Estimates, from a fitted model

For each compound: ML-estimated melting point [K]; ML-estimated volume per atom [Å³]
Ca4AgInO6 | 1914 13.76
RuAu | 1625 15.17
Gd26Fe8Zn9 | 1066 24.9
CuIn2Te3Br | 954 31.7
Li8TiO6 | 1392 8.70
Rb3GaBr6 | 741 35.8
MoGa2 | 1484 15.43
Lu4Hf3Te12 | 1649 30.5
Ag3P (#194) | 980 17.22
SrIn6IrPRu2 | 1289 20.8
ScCuAg2F7 | 940 13.61
Cs9Cd3PbBr17 | 798 39.8
Bi4SeICl9 | 636 28.9
Dy26Ru8Cd9 | 1238 25.2
PrAlP | 1790 22.2
H3IO4 | 443 11.07